Surrogate-model predictions

Q: What does estimated HSE give for a Cu–F defect pair (Cu_i–F_i) in monoclinic hafnia?
A: The binding energy (positive if they attract) (Cu_i(-1) + F_i(-1) → Cu_i–F_i(-2)) is 0.22 eV.

Q: What does ML-HSE give for a Be–Fe defect pair (Be_Si–Fe_i) in 3C-silicon carbide (F-43m, no. 216)?
A: The binding energy (positive if they attract) (Be_Si(0) + Fe_i(+1) → Be_Si–Fe_i(+1)) is 2.99 eV.